Machine-learning estimates, not calculations

4H-SiC, W–Sc complex (W(Si)–Sc(C)) by ML-predicted hybrid DFT (HSE06) → binding energy (positive if they attract) (Sc_C(0) + W_Si(+2) → Sc_C–W_Si(+2)) 1.46 eV
rutile SnO2 (space group P4_2/mnm), Na–In complex (Na(Sn)–In(Sn)) by ML-estimated hybrid DFT (HSE06) (remark: shallow levels aren't counted) → transition level above valence band (-2/-3) 1.81 eV
wurtzite AlN (space group P6_3mc), O–Te complex (O(i)–Te(N)) by ML-predicted hybrid DFT (HSE06) (remark: shallow levels aren't counted) → transition level above valence band (+3/+2) 0.61 eV
monoclinic HfO2 (space group P2_1/c), Fe–In complex (Fe(i)–In(Hf)) by surrogate hybrid DFT (HSE06) (remark: shallow levels aren't counted) → transition level below conduction band (-1/-2) 0.2 eV
rock-salt MgO, Sc–S complex (Sc(Mg)–S(O)) by surrogate hybrid DFT (HSE06) (remark: shallow levels aren't counted) → transition level above valence band (+1/0) 6.07 eV
zinc-blende GaAs, F–C complex (F(i)–C(i)) by ML-predicted hybrid DFT (HSE06) (remark: shallow levels aren't counted) → transition level above valence band (0/-1) 0.63 eV
sapphire (Al2O3), Ti–Ag complex (Ti(Al)–Ag(Al)) by ML-estimated hybrid DFT (HSE06) → binding energy (positive if they attract) (Ag_Al(0) + Ti_Al(+1) → Ag_Al–Ti_Al(+1)) 0.4 eV
beta-Ga2O3 (space group C2/m), Y–Be complex (Y(Ga)–Be(Ga)) by ML-hybrid DFT (HSE06) → binding energy (positive if they attract) (Be_Ga(+1) + Y_Ga(0) → Be_Ga–Y_Ga(+1)) 0.45 eV